- orthorhombic niobium tungsten molybdenum boride NbW2MoB4 [Amm2]: ML-DFT-r2SCAN ε2^inter(0.5 eV) 72
- tetragonal AgGe4As3PtC3 [I-4]: ML-r2SCAN+rVV10 ε2^inter(0.5 eV) 11
- orthorhombic Sr-Mo-Pt compound SrMoPt [Imma]: ML-DFT-r2SCAN ε2^inter(0.5 eV) 48
- trigonal Nb-Pt-Sn compound Nb2PtSn6 [P-31m]: ML-r2SCAN+rVV10 ε2^inter(0.5 eV) 54
- ErPtIn [P-62m]: ML-DFT-r2SCAN ε2^inter(0.5 eV) 41
- monoclinic Y3As2Ga4 [C2/m]: ML-DFT-r2SCAN ε2^inter(0.5 eV) 25
- tetragonal barium rhodium gallium arsenide Ba2Rh4GaAs3 [P-4m2]: ML-DFT-r2SCAN ε2^inter(0.5 eV) 59
- LaScAsS [R3m]: ML-r2SCAN+rVV10 ε2^inter(0.5 eV) 5
- tetragonal Sn5Te4O [I4/mmm]: ML-r2SCAN+rVV10 ε2^inter(0.5 eV) 23
- Sr2AuSi4Al3 [P-4m2]: ML-DFT-r2SCAN ε2^inter(0.5 eV) 28
- monoclinic Au-Co-Al compound AuCo2Al4 [P21/m]: ML-DFT-r2SCAN ε2^inter(0.5 eV) 45
- Sc8In11Ga5Ag5 [P-3m1]: ML-DFT-r2SCAN ε2^inter(0.5 eV) 72